Output of a DFT surrogate for real and hypothetical materials.

We ran ML-r2SCAN+rVV10 on Co₃O₄(100) (Fd-3m) on top of Zr₃Ge(110) (P4₂/n) (remark: this method failed a lab check) and found that its work of separation is 5.81 J/m2.